Neither calculated nor measured, every value below is a machine-learned model's estimate of what the named method would find. Some random noise has been added.

[surrogate r2SCAN] The separation energy per unit area (after relaxation, impurity kept on the side that minimizes the energy) for the Cu(111)/BaO-ended BaZrO3(001) (cubic perovskite structure) interface with 2.8e14 B atoms per square centimetre (remark: not checked against measurements) is 1.8 J/m2.
In surrogate HSE06, the interstitial binding energy (relative to the existing neutral cluster and a distant neutral interstitial, positive if bound) associated with the Zr interstitial bound to a cluster of two S substituted next to a vacancy in Si is 2.6 eV.
Applied to one H atom in place of a host O atom next to the W_i defect in Al2O3 (C2/m), surrogate HSE06 gives the neutral binding energy (referenced to the two isolated neutral defects, positive if pairing is favoured) as about 1.7 eV.
Here the neutral-pair binding energy for interstitial Hf in the first coordination shell of the Zn_i defect in germanium is given by surrogate HSE06 as 1.34 eV.
